Surrogate-model predictions

| compound | space group | case | theory | remark | result |
|---|---|---|---|---|---|
| 3C-SiC | F-43m | B on C's site next to Se on Si's site | surrogate HSE06 | - | charge-conserving binding energy for B_C(-1) + Se_Si(+2) → B_C–Se_Si(+1) 2.12 eV |
| ferroelectric orthorhombic HfO2 | - | first-neighbour pair formed by N occupying one O site and the Ba-on-Hf substitution | ML-predicted HSE06 | shallow levels aren't counted | transition level above valence band (+3/+1) 1.66 eV |
| wurtzite GaN | P63mc | extra H atom between lattice sites next to a single Cl atom replacing N | ML-estimated HSE06 | - | reaction energy gain for Cl_N(+2) + H_i(+1) → Cl_N–H_i(+3) -0.79 eV |
| silicon | - | extra, interstitial H atom beside a Cl_i interstitial | surrogate HSE06 | - | neutral binding energy 2.15 eV |